- Ba2NbPd3 (P63/mmc, No. 194): ML-r²SCAN spectral width of the hyperbolic regime 0.000 eV
- Ga3Ir4La2Zr (P-4m2, No. 115): ML-r²SCAN dip reflectivity R_dip 45.6 %
- HgBi2O3F (P21/m): ML-r²SCAN+rVV10 shifted to the HSE06 gap birefringence at 589 nm 0.28
- Cd3Te2Se (Cc), at 300 K: ML-r²SCAN+rVV10 lattice thermal conductivity κL 3.45 W/mK